Neural-network predictions (not simulated directly):

[ML-r²SCAN] triclinic Ti13CrSe9S11 in P-1, #2: incompressibility = 62 GPa
[ML-r2SCAN with HSE06 band edges] AuSb2 on α-Ga2O3(0001) (remark: this method failed a lab check): n-type barrier height = 1.82 eV
[ML-r²SCAN] tetragonal Ba-Ir-Ga compound BaIr2Ga2 in P4/nmm, #129: incompressibility = 108 GPa
[ML-r2SCAN+rVV10] hexagonal La-Nb-In compound La2NbIn2 in P63mc, #186, (10-10) facet: E_vac − E_F = 2.98 eV
[ML-r2SCAN+rVV10 with HSE06 band edges] anatase-structured TiO2(101) with a Pt(001) overlayer: n-type barrier height = 0.53 eV
[ML-r2SCAN+rVV10 with HSE06 band edges] Fm-3m Ag(111) on Pbca ZnSb(100) (remark: this method failed a lab check): n-type barrier height = 0.58 eV
[ML-r²SCAN] trigonal Si2NiAg12Bi4Pd3 in P3m1, #156: plasma frequency ω_p = 4.26 eV
[ML-HSE06+SOC] CdSe/Hg0.3125Mg0.6875Se on CdS0.125Se0.875(001) (remark: this method failed a lab check): CBO (Hg0.3125Mg0.6875Se − CdSe) = 0.30 eV